Task: estimate the ML-HSE result for a K2BaSnTe4(1 0 3) slab (space group I-42m) (from the bulk band edges).
Answer: ionization potential 4.35 eV

Q: What does an ML model of the study of a defect (r²SCAN, against HSE06's band edges) give for a N_S center in AgHg2BS4 (space group Pmn2_1) (remark: further charges may be stable)?
A: The defect's formation energy in mid-gap, under the growth that favours it is 3.43 eV.

Q: What does ML-r²SCAN give for an YGaN2(1 0 2) slab (space group I-42d)?
A: The ionization potential is 3.77 eV.

Q: What does ML-r²SCAN with HSE06 band edges give for ruthenium deposited on H-terminated diamond(111) (remark: this method failed a lab check)?
A: The electron barrier is 4.67 eV.